ML-r²SCAN+rVV10 with HSE06 band edges predicts that S vacancy in Hf2WSe4S4 [P-1] (in the growth that favours it most) (remark: further charges may be stable) has a formation energy for EF in the middle of the band gap of 1.32 eV.
ML-r²SCAN with HSE06 band edges gives Sb on Ni's site in CuNiSbSe3 [P212121] (in the growth that favours it most) (remark: further charges may be stable) a formation energy for EF in the middle of the band gap of 1.18 eV.
ML-r²SCAN with HSE06 band edges predicts that F on O's site in Ba2MgSi2O7 [C2/c] (in the growth that favours it most) (remark: further charges may be stable) has a formation energy for EF in the middle of the band gap of 0.17 eV.
ML-r²SCAN with HSE06 band edges gives an Al monovacancy in InAl₂P₃ [Cc, No. 9] (in the growth environment that most promotes this defect) (remark: further charges may be stable) a formation energy for EF in the middle of the band gap of 3.35 eV.
ML-r²SCAN with HSE06 band edges predicts that a Sb-for-Te substitution in Zn₂MoO₄(TeO₃) [P2₁, No. 4] (in the growth environment that most promotes this defect) (remark: further charges may be stable) has a formation energy for EF in the middle of the band gap of 1.31 eV.
ML-r²SCAN with HSE06 band edges gives a Nb-for-Bi substitution in Cu₃Bi₂GaSe₆ [C2, No. 5] (in the growth environment that most promotes this defect) (remark: further charges may be stable) a formation energy for EF in the middle of the band gap of 1.93 eV.
ML-r²SCAN with HSE06 band edges gives a Pd-for-S substitution in AgCd₂GaS₄ [I-42m, No. 121] (in the growth environment that most promotes this defect) (remark: further charges may be stable) a formation energy for EF in the middle of the band gap of 2.24 eV.
ML-r²SCAN with HSE06 band edges predicts that a Ba-for-Rb substitution in Rb₂Zn₃SiP₄ [C222, No. 21] (in the growth environment that most promotes this defect) (remark: further charges may be stable) has a formation energy for EF in the middle of the band gap of 0.39 eV.
an ML model of the study of a defect (r²SCAN+rVV10, against HSE06's band edges) predicts that B on C's site in C4S6 [P21/c] (remark: further charges may be stable) has an E_form (mid-gap Fermi level, growth conditions favoring the defect) of 0.57 eV.
ML-r²SCAN with HSE06 band edges gives an Al-for-Mg substitution in MgSe [Fm-3m, No. 225] (in the growth environment that most promotes this defect) (remark: further charges may be stable) a formation energy for EF in the middle of the band gap of 0.16 eV.
ML-r²SCAN with HSE06 band edges predicts that interstitial H in CdGa4P4S [R3m] (in the growth that favours it most) (remark: further charges may be stable) has a formation energy for EF in the middle of the band gap of 2.00 eV.
ML-r²SCAN+rVV10 with HSE06 band edges predicts that an O-for-Se substitution in Zn₃In₂Se₆ [R3, No. 146] (in the growth environment that most promotes this defect) (remark: further charges may be stable) has a formation energy for EF in the middle of the band gap of 0.80 eV.
ML-r²SCAN+rVV10 with HSE06 band edges gives a P-for-Se substitution in GeSe [Pnma, No. 62] (in the growth environment that most promotes this defect) (remark: further charges may be stable) a formation energy for EF in the middle of the band gap of 0.45 eV.
an ML model of the study of a defect (r²SCAN, against HSE06's band edges) gives an interstitial Be atom in ScAl₃N₄ [Cm, No. 8] (remark: further charges may be stable) an E_form (mid-gap Fermi level, growth conditions favoring the defect) of 0.83 eV.
ML-r²SCAN+rVV10 with HSE06 band edges gives a Pb-for-Tl substitution in K₃Tl₃Cd₄Ge₅Se₁₇ [C2/m, No. 12] (in the growth environment that most promotes this defect) (remark: further charges may be stable) a formation energy for EF in the middle of the band gap of 0.43 eV.
ML-r²SCAN+rVV10 with HSE06 band edges predicts that an interstitial H atom in CsGeTaS₅ [P-1, No. 2] (in the growth environment that most promotes this defect) (remark: further charges may be stable) has a formation energy for EF in the middle of the band gap of 0.36 eV.
ML-r²SCAN with HSE06 band edges predicts that a Cl-for-S substitution in Bi₂Te₂S [P-3c1, No. 165] (in the growth environment that most promotes this defect) (remark: further charges may be stable) has a formation energy for EF in the middle of the band gap of 0.03 eV.
ML-r²SCAN with HSE06 band edges gives an As-for-S substitution in In₄Se₃S [P6₃mc, No. 186] (in the growth environment that most promotes this defect) (remark: further charges may be stable) a formation energy for EF in the middle of the band gap of 0.82 eV.
ML-r²SCAN with HSE06 band edges predicts that an interstitial Mg atom in Ta₂O₅ [Cm, No. 8] (in the growth environment that most promotes this defect) (remark: further charges may be stable) has a formation energy for EF in the middle of the band gap of -1.32 eV.
ML-r²SCAN with HSE06 band edges predicts that antisite Ga on the Ca sublattice in Ca₅Ga₆O₁₄ [P2₁/c, No. 14] (in the growth environment that most promotes this defect) (remark: further charges may be stable) has a formation energy for EF in the middle of the band gap of 0.61 eV.
ML-r²SCAN+rVV10 with HSE06 band edges gives a Sr-for-Zn substitution in Mg₂CdZnSe₄ [I-42m, No. 121] (in the growth environment that most promotes this defect) (remark: further charges may be stable) a formation energy for EF in the middle of the band gap of 1.50 eV.
ML-r²SCAN+rVV10 with HSE06 band edges gives a native Zr interstitial in YZr₂TaO₈ [P2/c, No. 13] (in the growth environment that most promotes this defect) (remark: further charges may be stable) a formation energy for EF in the middle of the band gap of 0.36 eV.
an ML model of the study of a defect (r²SCAN, against HSE06's band edges) predicts that an interstitial H atom in YPO₄ [I4₁/amd, No. 141] (remark: further charges may be stable) has an E_form (mid-gap Fermi level, growth conditions favoring the defect) of 2.19 eV.
ML-r²SCAN+rVV10 with HSE06 band edges predicts that Se on Te's site in BiGaTe [Cm] (in the growth that favours it most) (remark: further charges may be stable) has a formation energy for EF in the middle of the band gap of 0.06 eV.
ML-r²SCAN with HSE06 band edges predicts that a native O interstitial in Sr₂MnCo₆O₁₂ [Cmmm, No. 65] (in the growth environment that most promotes this defect) (remark: further charges may be stable) has a formation energy for EF in the middle of the band gap of 2.05 eV.
ML-r²SCAN with HSE06 band edges predicts that a N-for-Se substitution in Zn₃BeSe₄ [P-43m, No. 215] (in the growth environment that most promotes this defect) (remark: further charges may be stable) has a formation energy for EF in the middle of the band gap of 2.11 eV.
ML-r²SCAN+rVV10 with HSE06 band edges predicts that a Zr-for-La substitution in SrLaAgSe₂S [Cmcm, No. 63] (in the growth environment that most promotes this defect) (remark: further charges may be stable) has a formation energy for EF in the middle of the band gap of 1.15 eV.
ML-r²SCAN with HSE06 band edges predicts that a F-for-O substitution in Al₃O₃N [R-3m, No. 166] (in the growth environment that most promotes this defect) (remark: further charges may be stable) has a formation energy for EF in the middle of the band gap of 0.27 eV.
ML-r²SCAN with HSE06 band edges gives Pr on Cd's site in Mg4CdS5 [I-4m2] (in the growth that favours it most) (remark: further charges may be stable) a formation energy for EF in the middle of the band gap of 0.89 eV.
an ML model of the study of a defect (r²SCAN, against HSE06's band edges) predicts that interstitial H in Ca3YAs3 [P213] (remark: further charges may be stable) has an E_form (mid-gap Fermi level, growth conditions favoring the defect) of 1.15 eV.
ML-r²SCAN with HSE06 band edges gives a B-for-C substitution in CaC₂ [I4/mmm, No. 139] (in the growth environment that most promotes this defect) (remark: further charges may be stable) a formation energy for EF in the middle of the band gap of -0.30 eV.
an ML model of the study of a defect (r²SCAN, against HSE06's band edges, with one trapped carrier's self-interaction removed) predicts that Zn on Pb's site in PbZrO3 [Pbam] (remark: further charges may be stable) has an E_form (mid-gap Fermi level, growth conditions favoring the defect) of 1.31 eV.